{"compound": "NiWO(PO4)2", "space_group": "Pnma, no. 62", "method": "ML-r2SCAN+U+rVV10", "largest atom-resolved magnetic moment [μB]": 1.73}
{"compound": "magnesium mercury zinc oxide Mg7HgZn4O12", "space_group": "P3m1, no. 156", "method": "ML-r²SCAN", "sum of infrared (IR) band intensities [km/mol]": 14034}